Approximate values: calculated results with some random noise added.

The approximate HSE06 data give the charge-state transition level (+2/+1) referenced to the VBM for a nitrogen–vacancy defect pair (NO–VGa) in Ga1 In1 O4 Zn1 (P2/m, No. 10, an ordered alloy) (remark: the host may rearrange around N_O–v_Ga(+2); the host may rearrange around N_O–v_Ga(+1)) as 2.5 eV.
We consider F on O's site next to N on O's site in HfO2 (Pca21), for which the approximate HSE06 charge-state transition level (+2/+1) referenced to the VBM is about 1.93 eV.
In approximate r²SCAN+rVV10 with HSE06 band edges, the valence band offset ΔEv (positive if lower in Mg2Si) associated with R-3m NaHoS2(0001)/Fm-3m magnesium silicide (111) (remark: 4f levels left out) is -2.1 eV.
In the approximate HSE06 description of a vacancy–vacancy defect pair (VO–VTi) in tetragonal SrTiO3 (remark: sensitive to the host's soft mode; the perfect host can distort, which the reference lacks; the host may rearrange around v_O–v_Ti(+2); a lower state of v_O–v_Ti(+2) may be missing; the host may rearrange around v_Ti(0); v_Ti can rearrange into a lower defect), the Eb (positive if bound) for (Va_O–Va_Ti)⁺² from Va_O⁺² + Va_Ti⁰ is about 1.0 eV.
In the case of a chlorine–nitrogen defect pair (ClO–NO) in wurtzite ZnO (P63mc, No. 186), the Eb (positive if bound) for neutral defects from approximate HSE06 is about 1.7 eV.
For P2/c Lu2WO6(101) with a Pmmn Cu3Sn(100) overlayer (remark: this method failed a lab check: work of separation), the work of separation W_sep expected from approximate r²SCAN+rVV10 is about 1.21 J/m².
The approximate HSE06 number for the charge-state transition level (+1/0) referenced to the VBM of an arsenic–vacancy defect pair (AsGe–VGe) in rutile GeO2 (P42/mnm, No. 136) (remark: As_Ge–v_Ge(+1) can rearrange into a lower defect; the host may rearrange around As_Ge–v_Ge(+1); the host may rearrange around As_Ge–v_Ge(0); As_Ge–v_Ge can rearrange into a lower defect) is about 1.4 eV.
Method: approximate r²SCAN+rVV10 with HSE06 band edges; property: conduction band offset ΔEc (positive if lower in BaMg2Sb2); structure: P-3m1 GST(0001)/P-3m1 BaMg2Sb2(0001); value: -1.4 eV.
If you need the barrier height ΦBp for Fm-3m lanthanum bismuthide (100)/P42/nmc hafnium oxide (001) (remark: this method failed a lab check: a barrier's change between two metals on one substrate), approximate r²SCAN+rVV10 with HSE06 band edges gives about 4.57 eV.
If approximate r²SCAN+rVV10 with HSE06 band edges is used for a molybdenum trioxide/ZrSSe van der Waals heterostructure (remark: unreliable, as it has next to no gap; this method failed a lab check: barrier for holes), the resulting valence band offset ΔEv (positive if lower in MoO3) is 2.51 eV.
For the Eb(sol–vac) (attraction positive) of titanium-vacancy-assisted migration of titanium-site palladium in hcp Ti (P63/mmc, No. 194), approximate r2SCAN yields 0.15 eV.
The barrier height ΦBn for ytterbium on aluminum nitride (0001) (remark: this method failed its lab check), according to approximate r²SCAN with HSE06 band edges, is about 2.33 eV.
Here the Eb (positive if bound) for EF at the CBM for a fluorine–fluorine defect pair (F_O–F_i) in monoclinic ZrO2 (P21/c, No. 14) (remark: F_O–F_i can rearrange into a lower defect; F_i can rearrange into a lower defect) is given by approximate HSE06 as about 0.26 eV.
